These calculated values have been blurred a little, so none is exact.

Note on monolayer α-In2Se3 (octahedral In down) in contact with Pb (100): unrelaxed work of separation W_sep with approximate r2SCAN+rVV10 is 0.88 J m⁻².
For reference, the approximate r2SCAN+rVV10 unrelaxed work of separation W_sep for monolayer PtTe2 in contact with 1T-TaSe2 is 0.29 J m⁻².
Next is Hf on amorphous HfSiO4 (remark: a learned potential made the glass), where approximate r2SCAN puts the unrelaxed work of separation at 2.29 J m⁻².
The approximate r2SCAN+rVV10 number for the unrelaxed work of separation W_sep of monolayer SnS2 on Ga(010) (remark: the sheet didn't stay whole) is 7.6 J m⁻².
System: a crystalline NbN/a-Al2O3 gate stack (remark: a learned potential made the glass); functional: approximate r2SCAN; unrelaxed work of separation: 2.0 J m⁻².
The short answer is that the approximate r2SCAN+rVV10 unrelaxed work of separation W_sep for monolayer PtSe2 in contact with NiSi2 (111) is about 1.26 J m⁻².
For a crystalline Hf3ZrN4/a-ZrO2 gate stack, interfacial oxygen 7 nm⁻² (remark: a learned potential made the glass), approximate r2SCAN gives the unrelaxed work of separation as about 5.77 J m⁻².
Note on monolayer HfSe2 in contact with CoSi2 (110): unrelaxed work of separation W_sep with approximate r2SCAN+rVV10 is about 0.26 J m⁻².
Approximate r2SCAN+rVV10 | monolayer WS2 on Bi(0001) | unrelaxed work of separation W_sep | about 0.7 J m⁻²
In this work, the unrelaxed work of separation for a crystalline Ru3Ni/a-HfO2 gate stack, interfacial oxygen 2 nm⁻² (remark: a learned potential made the glass) at the approximate r2SCAN level is 2.2 J m⁻².
The value we adopt for the approximate r2SCAN unrelaxed work of separation of a largely disordered Pd3La/a-ZrO2 gate stack, interfacial oxygen 2 nm⁻² (remark: a learned potential made the glass) is about 2.94 J m⁻².
If approximate r2SCAN is used for a CoSi/a-ZrO2 gate stack (remark: a learned potential made the glass), the resulting unrelaxed work of separation is 1.2 J m⁻².
Property: unrelaxed work of separation; system: a crystalline MoTaN2/a-Al2O3 gate stack (remark: a learned potential made the glass); approximate r2SCAN value: 1.83 J m⁻².
The entry for crystalline HfC on amorphous Al2O3 with 4.5 O/nm² between them (remark: a learned potential made the glass) records the approximate r2SCAN unrelaxed work of separation as about 2.65 J m⁻².
Method: approximate r2SCAN+rVV10; property: unrelaxed work of separation W_sep; structure: monolayer MoSSe (Se side down) in contact with Bi (0001); value: 0.2 J m⁻².
